junction between In₀.₃₁₂₅Al₀.₃₁₂₅Ga₀.₃₇₅N and MgₓZn₁₋ₓO (x = 0.375) on Al₀.₅₆₂₅Ga₀.₄₃₇₅N(101̄0) by ML-HSE06+SOC (remark: this method failed a lab check) -> hole barrier from the first layer into the second 0.4 eV